Estimates from a network trained on simulations for known or invented materials:

| formula | symmetry | theory | result |
|---|---|---|---|
| Ba6Zn6Ni2B3Ir4 | C2/m | ML-r2SCAN meta-GGA | interband ε2 (1.25 eV) 19 |
| Sr4AsO | Cm | ML-r2SCAN+rVV10 | elastic constant (C13) 15 GPa |
| R-3m NaScO2(0001) on C2/m In2Ge2O7(010) | - | ML-r2SCAN+rVV10 | shortest distance across 2.1 Å |
| Cr3Ge3Mo2RuO18 | P-421m | ML-HSE06 hybrid DFT | refractive index 2.5 |
| Ag2BaGeSe3S | P1 | ML-r2SCAN+rVV10 and r2SCAN | highest polar longitudinal frequency 384 cm-1 |
| VTlTiRbO2F6 | P3m1 | ML-r2SCAN+U | elastic constant (C13) 21 GPa |
| Ga2FeLa4Se10 | C2/c | ML-r2SCAN+rVV10 | distance to the next conduction band of its spin 0.1 eV |
| Au6Cd6La2K | I4/mmm | ML-r2SCAN meta-GGA | longitudinal sound speed 2.9 km/s |